Machine-learning estimates for materials that may not exist:

a-LaSiOxNy (La:Si = 72:28, O:N = 88:12) | ML-r²SCAN (remark: a learned potential made the glass) | estimated gap with tail states: 3.39 eV
cubic Fe₃Zn (#221) | ML-r²SCAN (remark: without LO-TO splitting) | highest zone-center phonon: 303 cm⁻¹
trigonal CsNaThF₆ (#147) | ML-r²SCAN | electron effective mass: 5.6 electron masses
1L WSi₂N₄/VTe₂ | ML-r2SCAN+rVV10 | unrelaxed work of separation: 0.29 J/m²